Estimates from a network trained on simulations for real and hypothetical materials (not simulated directly)

At the ML-r2SCAN+rVV10 level, CeRb2H4I2 in #12 (T = 300 K) shows a κph ∥ c of 0.8 W/m·K.
According to ML-r2SCAN, AgTlSeO4 in #173 has a ρ of 6.0 g/cm^3.
At the ML-r2SCAN level, DyNiAs in P63/mmc shows a vibrational Helmholtz energy A_vib at 298 K of -30 meV per atom.
At the ML-r2SCAN level, Sc3TiCa3N8 in #166 shows a Poisson's ratio σ of 0.24.
At the ML-r2SCAN level, Cu4Ca3As4O2 in #139 (remark: probably metallic, and in good metals electrons carry most of the heat) shows a minimum lattice thermal conductivity κ_min of 0.9 W/m·K.
At the ML-HSE06 level, Pb2ZrF8 in #12 shows an estimated minimum direct band gap with spin-orbit coupling of 5.9 eV.
According to ML-HSE06, a Mn atom occupying a Mg lattice site (Mn_Mg) in Cd3MgTe4 in #38 (remark: further charges may be stable) has a (+1/0) donor level below the conduction band of 2.1 eV.
At the ML-r2SCAN level, ScMg2TeO6 in #12 shows an estimated fundamental gap including spin–orbit effects of 0.0 eV.
At the ML-r2SCAN+rVV10 level, La8VTe4S3 in R-3m shows a Young's modulus of elasticity of 87 GPa.
At the ML-r2SCAN+U+rVV10 level, Mn3Pt3Au2Cl16 in P1 shows a Curie-Weiss temperature θCW of -21 K.
According to ML-r2SCAN, Cs2C2O4 in #14 has a frequency of the most intense IR-active phonon of 1594 cm-1.
At the ML-r2SCAN level, Rh4Sn3Ga16Zn18Mg2 in #160 shows a bulk modulus of 84 GPa.
According to ML-r2SCAN+U+rVV10, Mn2TlCs3Br9 in #164 has an estimated fundamental gap including spin–orbit effects of 0.0 eV.
According to ML-r2SCAN+rVV10, Ca(111) on PbWO4(101) (scheelite structure) (remark: this method failed a lab check) has a Young's contact angle of 14 deg.
At the ML-r2SCAN level, Li3Na4Mg6Ga7S20 in P-1 shows an E_coh of 3.7 eV/atom.
At the ML-r2SCAN shifted to the HSE06 gap level, TaNa7O6 in #146 shows an α at 589 nm (direct transitions only) of 0 per μm.
According to ML-OFR2, Pd9Ni6V3Ta2 in #71 has a ρ of 11 g/cm^3.
According to ML-r2SCAN, Si7Au3 in #12 has a volume-normalized absorption cross section of a small nanosphere in water (700–1350 nm) of 4.1 μm²/μm³.
According to ML-r2SCAN, HoHg in Pm-3m has a volume-normalized absorption cross section of a small nanosphere in water (700–1350 nm) of 7.4 μm²/μm³.
According to ML-HSE06, Tl2TaNa2K3Se2O12 in #143 has an estimated fundamental gap including spin–orbit effects of 4.3 eV.
At the ML-r2SCAN level, Sc8SiSb7Mo in #191 shows an imaginary dielectric function ε2 (interband only) at 0.75 eV of 27.
According to ML-r2SCAN, Pb2Zn in #140 has a wavelength of the reflectance dip of 521 nm.
According to ML-HSE06, Al on Zn's site in ZnGa2SiO6 in Cmcm (remark: further charges may be stable) has a (+1/0) donor level below the conduction band of 0.1 eV.
According to ML-r2SCAN+rVV10, HgMgS2 in #5 (T = 300 K) has a κph ∥ c of 1.3 W/m·K.
According to ML-r2SCAN+rVV10, GeRhSe4 in #10 has a universal elastic anisotropy index of 4.
According to ML-r2SCAN, Ni7Au in #225 has a real permittivity ε′ at 633 nm of -13.
At the ML-r2SCAN shifted to the HSE06 gap level, SrSnO4K2 in #122 shows an α at 589 nm (direct transitions only) of 0 per μm.
At the ML-r2SCAN level, InPd2Y3 in #123 shows a dielectric loss factor ε″ at 633 nm wavelength of 13.
According to ML-r2SCAN+rVV10, AgGeF3 in #227 has a Young's modulus of elasticity of 22 GPa.
At the ML-r2SCAN level, GaIrVLi in #216 shows a compressional wave velocity of 5.3 km s⁻¹.
According to ML-r2SCAN, NiCaSi2 in #63 (remark: probably metallic, and in good metals electrons carry most of the heat) has a minimum lattice thermal conductivity κ_min of 1.2 W/m·K.
At the ML-r2SCAN+rVV10 level, In3AgP2Te2 in #6 shows a mean atomic volume of 29 Å3/atom.